A fitted model's guesses for possibly hypothetical materials (not calculations):

Calculations on BaSb2Sn2 (space group Pnma) with ML-r2SCAN+rVV10 yield a shear modulus of 18.4 GPa.